A fitted model's guesses for known or invented materials (not simulated directly).

Calculations on Ba$_3$Gd$_2$Sc$_4$O$_{12}$ (P3, trigonal) with ML-r2SCAN yield an electron effective mass m* of 1.33 m_0. Calculations on TlAl(CO$_3$)(OH)$_2$ (Imma, orthorhombic) with ML-r2SCAN yield an electron effective mass m* of 1.08 m_0. Calculations on SbBi$_2$F$_9$ (Cc, monoclinic) with ML-r²SCAN+rVV10 yield an electron effective mass m* of 1.83 m_0. Calculations on Cs6VI8 (Fm-3m) with ML-r²SCAN+U+rVV10 yield an electron effective mass m* of 2.64 m_0. With ML-r²SCAN+rVV10, we obtain for AuInSe$_2$ (P4$_2$/m, tetragonal) an electron effective mass m* of 0.63 m_0. Calculations on C4H18N2O9P2 (P-1) with ML-r²SCAN+rVV10 yield an electron effective mass m* of 0.84 m_0. With ML-r²SCAN+rVV10, we obtain for MnP$_2$S$_6$ (R3, rhombohedral) an electron effective mass m* of 2.52 m_0. Calculations on SrCd$_2$O$_3$ (P-3m1, trigonal) with ML-r2SCAN yield an electron effective mass m* of 0.234 m_0. Calculations on C$_{15}$H$_{17}$F$_2$NO (P-1, triclinic) with ML-r²SCAN+rVV10 yield an electron effective mass m* of 7.0 m_0. With ML-r2SCAN, we obtain for Na2GaIO6 (P21/c) an electron effective mass m* of 0.37 m_0. Calculations on Mg$_4$SiPb$_3$Se$_3$O$_8$ (P2/c, monoclinic) with ML-r2SCAN yield an electron effective mass m* of 0.42 m_0. Calculations on Sr$_2$TaN$_3$ (Cmc2$_1$, orthorhombic) with ML-r²SCAN, without spin-orbit coupling, over all directions yield an electron effective mass m* of 0.67 m_0.